At the ML-r²SCAN+U level, monoclinic Hg2MnF8 (C2/m) shows a valence-band hole effective mass of 3.24 m0.

According to ML-r²SCAN+rVV10, Cmcm SrSn(010) deposited on Fm-3m YB12(100) (remark: this method failed a lab check) has an ideal work of separation (W_sep) of 1.61 J/m^2.